Machine-learning estimates, not calculations

2H-AlN, K on Al's site next to interstitial Ni
functional: ML-estimated HSE06
defect-pair binding energy for K_Al(0) + Ni_i(+2) → K_Al–Ni_i(+2): 1.27 eV

HfZrO4 [Pc], W in place of one Hf atom beside S in place of one O atom, an ordered alloy
functional: ML-HSE06
energy lowering upon pairing, S_O(0) + W_Hf(-2) → S_O–W_Hf(-2): 1.06 eV

baddeleyite-type HfO2, In_Hf substitution paired with Nb substituting for Hf
functional: ML-predicted HSE06
binding energy associated with In_Hf(0) + Nb_Hf(+1) → In_Hf–Nb_Hf(+1): 0.12 eV

anatase TiO2 [I41/amd], Si atom occupying a Ti site beside B replacing a Ti atom
functional: ML-estimated HSE06
complex binding energy for total charge -1: 0.36 eV

β-Si3N4, P_Si substitution next to an extra, interstitial K atom
functional: ML-estimated HSE06
remark: shallow levels aren't counted
transition level above valence band (+2/0): 2.91 eV

ZnTe, Sn_int^+2, zinc-blende
functional: surrogate r2SCAN
long-range migration barrier: 0.97 eV

BN [F-43m], interstitial O atom adjacent to interstitial Cr
functional: ML-estimated HSE06
charge-conserving binding energy for Cr_i(+2) + O_i(0) → Cr_i–O_i(+2): 1.15 eV

cubic diamond (C), Ge_C-Lu_C pair
functional: ML-predicted HSE06
pair binding energy at total charge +1: 1.74 eV

zinc-blende CdTe [F-43m], Be on the Cd sublattice as a nearest neighbour of interstitial Mn
functional: estimated HSE06
remark: shallow levels aren't counted
thermodynamic charge transition level (+1/0) from the valence band: 1.33 eV

β-Ga2O3 [C2/m], nearest-neighbour configuration of one Be atom in place of a host Ga atom and the Cl interstitial
functional: estimated HSE06
binding energy, neutral complex from neutral partners: 3.02 eV

zircon, ZrSiO4, Be_Si-Sn_Zr complex
functional: estimated HSE06
neutral complex dissociation energy: 0.3 eV

wurtzite GaN, Sc at a Ga site paired with an O atom at an interstitial site
functional: ML-predicted HSE06
remark: shallow levels aren't counted
transition level above valence band (+1/0): 0.32 eV

ceria (CeO2) [Fm-3m], complex of C substituting for Ce and a C_O substitution
functional: ML-predicted HSE06
binding energy in the neutral charge state: 3.56 eV

hexagonal La2O3, first-neighbour pair formed by substitutional I on the O site and the Cl interstitial
functional: ML-predicted HSE06
binding energy (positive if they attract) (I_O(+1) + Cl_i(+1) → I_O–Cl_i(+2)): 0.36 eV

BeO [P63mc], Ge_Be–V_Be pair with charge -2, wurtzite
functional: ML-r2SCAN
migration barrier: 2.24 eV

4H-SiC, As_C-P_Si pair
functional: surrogate HSE06
binding energy (positive if they attract) (As_C(+1) + P_Si(+1) + 2 e⁻ → As_C–P_Si(0)): 0.77 eV